Estimates, from a fitted model

# ML-estimated melting temperature [K]; ML-estimated heat of formation [eV per atom]
Si8Fe3 | 1446 -0.27
Nd$_{6}$Ce$_{2}$Te$_{4}$Se$_{9}$ | 1725 -1.96
NiEuC$_{2}$ | 1558 -0.30
VPS$_{4}$ | 998 -0.64
La$_{2}$Rb$_{3}$Br$_{9}$ | 909 -2.21
Ti$_{4}$Ho$_{2}$Ca$_{2}$O$_{13}$ | 2016 -3.55
Pt$_{2}$MoO$_{6}$ | 1560 -1.11
F$_{3}$Tl$_{5}$ | 619 -1.26
Sm26Rh8In9 | 1155 -0.62
PtFeSi (No. 62) | 1371 -0.49
Ag8PdS6 | 1015 -0.16
Au$_{9}$Rh$_{8}$Lu$_{26}$ | 1498 -0.79
Rb0.35Cs0.65Br | 872 -2.08
CaBi | 1332 -0.88
GeCr2 | 1513 -0.12
Ru3Bi | 1525 0.24